Machine-learning estimates, not calculations

BeF2 (10-10)/hexagonal GaN (10-10) by estimated r2SCAN+rVV10 => ideal work of separation 1.58 J/m2
As (0001)/RbF (100) by estimated r2SCAN+rVV10 (remark: this method failed a lab check: work of separation) => ideal work of separation 0.18 J/m2
I41/amd Mo2N(100) on Pnnm PtGe2(010) by estimated r2SCAN+rVV10 => ideal work of separation 2.59 J/m2
Pm-3m MgPd(100) on I4/mmm TiAl3(001) by estimated r2SCAN+rVV10 => ideal work of separation 3.92 J/m2
Fm-3m Rh(111) on Fm-3m NbC(100) by estimated r2SCAN+rVV10 => ideal work of separation 3.51 J/m2
Pnnm Pd2B(101) on R-3m RbLuO2(0001) by estimated r2SCAN+rVV10 (remark: this method failed a lab check: work of separation) => ideal work of separation 0.56 J/m2
P4/mbm V3B2(100) on Fm-3m Li3Sb(100) by estimated r2SCAN+rVV10 (remark: this method failed a lab check: work of separation) => ideal work of separation 2.25 J/m2
CaZn2P2 (10-11)/CuSbS2 (001) by estimated r2SCAN+rVV10 => ideal work of separation 0.57 J/m2
Ta (100)/TbMg (110) by estimated r2SCAN+rVV10 => ideal work of separation 2.51 J/m2
Ta2N (10-10)/Ag (100) by estimated r2SCAN+rVV10 => ideal work of separation 2.41 J/m2
Hf2Si (001)/Rh (100) by estimated r2SCAN+rVV10 => ideal work of separation 5.58 J/m2
WB2 (0001)/V (100) by estimated r2SCAN+rVV10 => ideal work of separation 5.45 J/m2